Estimates, from a fitted model

# ML-estimated fundamental band gap [eV]; ML-estimated Debye temperature Θ_D [K]; ML-estimated formation enthalpy [eV atom⁻¹]; ML-estimated shear modulus [GPa]; ML-estimated fusion temperature [K]
Cs0.2K0.8GaS3 = 2.8 220 -1.0 11.0 864
Mg0.76Zn0.24WO4 = 4.1 430 -2.5 63 1528
Ge2SnTe4 = 0.48 160 -0.20 12.9 733
Ga0.58In0.42P = 2.0 370 -0.45 43.3 1353
Cu1.6Ba1.25Si0.0784Sn0.9016Se4 [I-4] = 1.5 210 -1.0 19.8 1160
Cu2Zn0.74Cd0.26SnS4 = 1.5 300 -0.58 27.9 1244
Li2S0.9Se0.1 = 4.1 550 -1.5 32.1 1559
Cs4Hg0.96Sn0.04Se4HO0.5 = 1.7 110 -1.0 6.7 741